W₂Ru₁₂Co₁₀Mn₃Ta₉ (P4/mmm)
functional: ML-DFT (r2SCAN)
absorption cross section per unit volume of a small sphere in water from 700 to 1350 nm: 3.37 μm²/μm³

Al₂Cu₃Ni (Cmmm)
functional: ML-DFT (r2SCAN)
absorption cross section per unit volume of a small sphere in water from 700 to 1350 nm: 5.49 μm²/μm³

ThPd₉Sb₂ (P4/mmm)
functional: ML-DFT (r2SCAN)
absorption cross section per unit volume of a small sphere in water from 700 to 1350 nm: 4.68 μm²/μm³

RhMo₃Cr₁₂Ti₂ (P6̄m2)
functional: ML-DFT (r2SCAN)
absorption cross section per unit volume of a small sphere in water from 700 to 1350 nm: 2.81 μm²/μm³

InNi₂Pr₆ (Immm)
functional: ML-DFT (r2SCAN)
absorption cross section per unit volume of a small sphere in water from 700 to 1350 nm: 4.74 μm²/μm³

Sn₃Rh₄Sc₂Lu (Cmm2)
functional: ML-DFT (r2SCAN)
absorption cross section per unit volume of a small sphere in water from 700 to 1350 nm: 5.63 μm²/μm³

Sr2Pd3Ge (Fmmm)
functional: ML-DFT (r2SCAN)
absorption cross section per unit volume of a small sphere in water from 700 to 1350 nm: 7.49 μm²/μm³

Au₃In₂Cd₂Al (C2/m)
functional: ML-DFT (r2SCAN)
absorption cross section per unit volume of a small sphere in water from 700 to 1350 nm: 2.69 μm²/μm³

Bi₄In₅Mg₂ (P2/m)
functional: ML-r2SCAN+rVV10
absorption cross section per unit volume of a small sphere in water from 700 to 1350 nm: 2.36 μm²/μm³

In₇CuBa₂ (P4̄m2)
functional: ML-DFT (r2SCAN)
absorption cross section per unit volume of a small sphere in water from 700 to 1350 nm: 5.45 μm²/μm³

Ta₅Ge₂Sb₅Se₁₀ (P6̄m2)
functional: ML-DFT (r2SCAN)
absorption cross section per unit volume of a small sphere in water from 700 to 1350 nm: 4.99 μm²/μm³

SiIr₄Pt₂ (I4/mmm)
functional: ML-DFT (r2SCAN)
absorption cross section per unit volume of a small sphere in water from 700 to 1350 nm: 2.80 μm²/μm³

Co2ZrSi (Fm-3m)
functional: ML-DFT (r2SCAN)
absorption cross section per unit volume of a small sphere in water from 700 to 1350 nm: 3.61 μm²/μm³

Pt₆AgSb (P4/mmm)
functional: ML-DFT (r2SCAN)
absorption cross section per unit volume of a small sphere in water from 700 to 1350 nm: 3.44 μm²/μm³

Tb2Ir5Sb2 (P4/mmm)
functional: ML-DFT (r2SCAN)
absorption cross section per unit volume of a small sphere in water from 700 to 1350 nm: 4.02 μm²/μm³

Sc₄AuPdLa₂ (Amm2)
functional: ML-DFT (r2SCAN)
absorption cross section per unit volume of a small sphere in water from 700 to 1350 nm: 5.13 μm²/μm³